As for Y2Ni2Pb2S5O18, its ML-estimated hardness is 9.5 GPa.
It is well established that the ML-estimated thermal conductivity of CuCoSnS4 is 1.47 W m⁻¹ K⁻¹.